This document contains no calculations or measurements, only machine-learned estimates of what each named method would give. Some random noise has been added.

If estimated HSE06 is used for the nearest-neighbour pair of one O atom in place of a host Si atom and interstitial N in Si (Fd-3m) (remark: all defects neutral), the resulting pairwise binding energy is 2.4 eV.
The estimated r2SCAN number for the work of separation after relaxation of CuPd(110) on tugarinovite-type WO2(100) with F at a coverage of 1/3 ML between them (remark: not checked against measurements) is about 0.1 J/m2.
Density functional theory with estimated r2SCAN puts the interface segregation energy for NbB2 (AlB2 type) on Si(110) with a single Ni interstitial at the interface (remark: an idealized interface) at about -1.7 eV.
If you need the film-substrate work of separation (including relaxation, with the impurity remaining on the surface where it is more stable) for In(101) in contact with MoSi-ended A15-type Mo3Si(001) across an interface containing H at 6.7 atoms per nm² (remark: this method has passed no lab check, and failed one on pairs that react), estimated r2SCAN+rVV10 gives about 1.1 J/m2.
In the estimated HSE06 description of the 1NN complex of one Na atom in place of a host Si atom with Ta occupying one Si site in SiGe, ordered as zinc blende (the real alloy is random), the pair stabilization energy (energy saved by combining two neutral defects into a neutral complex) is 1.4 eV.
The stepwise interstitial binding energy obtained with estimated HSE06 for the Zn_i defect added to the vacancy-dopant cluster Se4V in germanium (remark: all defects neutral) is 1.31 eV.
Within the estimated r2SCAN+rVV10 approximation, the work of separation for the Mo(110)/Mo2C(101) (ζ-Fe2N structure) stack with an amount of N equivalent to 2/3 ML between the layers (remark: this method has passed no lab check, and failed one on pairs that react) takes the value 3.6 J/m2.
The pair binding energy for B at a site normally held by Si in the first coordination shell of substitutional Pt on the Zr site in zircon, ZrSiO4 (remark: all defects neutral), according to estimated HSE06, is 1.6 eV.
The estimated HSE06 prediction for the total binding energy (fully separated minus clustered, neutral charge states throughout) of a cluster of one Mg and one Bi substituted next to a vacancy in germanium is 3.46 eV.
For an extra H atom between lattice sites directly beside a single W interstitial in silicon, we find the estimated HSE06 pair stabilization energy (energy saved by combining two neutral defects into a neutral complex) to be 1.1 eV.
For an extra Ni atom between lattice sites at the interface between Cu and Si(111) (remark: an idealized interface), the estimated r2SCAN interfacial segregation energy is -1.1 eV.
For a vacancy decorated with one Te on adjacent substitutional sites in silicon with an extra F atom between lattice sites attached (remark: all defects neutral), the incremental interstitial binding energy expected from estimated HSE06 is 3.1 eV.
[estimated HSE06] The total vacancy-dopant binding energy for a vacant site bordered by two Si and one As in substitutional positions in Ge (remark: all defects neutral) is 0.96 eV.
In this work, the binding energy (energy released when two neutral defects form a neutral pair) for one C atom in place of a host O atom as a nearest neighbour of a single Br atom replacing O in Cu2O (Pn-3m) at the estimated HSE06 level is about 2.43 eV.
Estimated r2SCAN+rVV10 | V-ended cubic perovskite-type SrVO3(001) coated with Mo(110), with Zr at 9.1 atoms per nm² at the boundary (remark: this method has passed no lab check, and failed one on pairs that react) | relaxed work of separation (cost per unit area of detaching the film, with the impurity on the more favourable face) | 3.18 J/m²
We report the estimated r2SCAN solute segregation energy (energy with the dopant at its preferred interface site less that with it in the semiconductor) for the Mo_i defect at the Si(111) face beneath a layer of Pb (remark: an idealized interface) as about -1.04 eV.
